Surrogate-model predictions:

amorphous SiO2/HfO2 interface modified by an oxide layer of 75 at.% Al and 25 at.% Tl on a cation basis by ML-DFT-r2SCAN (remark: a learned potential made the glass; this method failed a lab check; the HfO2 is largely crystalline) => threshold shift -0.313 V
ScNbP4O14 (No. 12) by ML-DFT-r2SCAN => electron effective mass 2.9 electron masses
AgMg2GaTe4 (I-42m), Te vacancy by ML-DFT-HSE06 (remark: further charges may be stable) => transition level above valence band (0/-1) 1.75 eV
Ag2SiO3 (No. 58), temperature: 300 by ML-DFT-r2SCAN => mean lattice thermal conductivity with one isotope of each element at 300 K by the Boltzmann equation in r2SCAN 1.39 W/(m K)
Ag(110)/single-layer ZrNCl by ML-r2SCAN+rVV10 => unrelaxed work of separation 0.47 J/m²
Y impurity in HCP Co at T = 500 K by ML-DFT-r2SCAN => free energy of segregation to grain boundaries -1.38 eV
Hf5Sn3 on H-terminated diamond(111) by ML-DFT-r2SCAN => interface energy 0.25 J/m²
CuInTeS (No. 9), point defect V_Te by ML-r2SCAN with HSE06 band edges (remark: further charges may be stable) => transition level above valence band (0/-1) 1.02 eV
BaSrSiO4 (P4/mmm) by ML-DFT-r2SCAN => predicted band gap 4.31 eV
amorphous SiYTiOxNy (Si:Y:Ti = 47:46:7, O:N = 69:31) by ML-DFT-r2SCAN (remark: a learned potential made the glass) => predicted gap with tail states 2.63 eV
Nb/AlGaAs2(001) interface by ML-DFT-r2SCAN => interface energy 0.32 J/m²
amorphous Ta0.84Si0.13La0.03O2.405 by ML-DFT-r2SCAN (remark: a learned potential made the glass) => predicted gap with tail states 3.67 eV
SrCu2Zn2 (No. 141) by ML-DFT-r2SCAN => bulk modulus 62 GPa
β-silicon nitride-type Si3N4(10−10) with an In(101) overlayer by ML-r2SCAN+rVV10 with HSE06 band edges => electron barrier 3.40 eV
ordered TlGa0.5Al0.5F4 (No. 4) by ML-r2SCAN+U => hole mass 3.7 m_e
Na2HgGeS4 (No. 121), point defect V_Na^0, Na-rich chemical potentials by ML-DFT-r2SCAN => formation energy 3.14 eV